Estimates, from a fitted model

# ML-estimated thermal conductivity κ [W/(m K)]; ML-estimated Debye temperature [kelvin]
Sn2Ag2Ba3Se8: 0.50, 190
Ba0.19Sr0.81SnO3: 3.2, 520
Pb3Bi2Cs3I12Br3: 0.24, 95
Al0.71Yb1.29Si2O7: 4.1, 540
Ca0.79Sr0.21F2: 4.2, 470
ZnBiK: 2.1, 170
PtRb4I8: 0.43, 100
Eu2B5NO9: 5.7, 500
SnSr3H8: 2.0, 330
Sr2.88Cu0.063Fe0.027Mn0.03Al2Zr3O12 (Ia-3d): 4.1, 570
CrCsH4S4: 1.2, 200
Al0.84Sc0.16VO4: 4.0, 580
Mn6P5In: 6.0, 390
FeKSeO: 3.3, 240
Sr4DyB3O10: 1.5, 410
Sn0.94Al0.06S: 1.1, 220
ZnGaAg2Cl7: 0.44, 150
ScAgCs2F6: 0.8, 240
AgHoS: 16, 260
NaPb1.8Sn0.2Cl5: 0.44, 160
NiNbAs: 5.0, 370
Cu0.88Ag0.1InTe1.7S0.3: 1.4, 190
Ag5CsO3: 0.8, 150
Na2Ba3GeH2O3: 1.1, 260
CoNb2Zr2SrO11: 1.8, 490
MnB6Te2: 24, 470
Nb0.25Ti0.75N: 47, 750
Cu4CeP12: 4.9, 450
GeC: 536, 740
InBAs2: 11, 330
CoSnBiS3F: 1.0, 230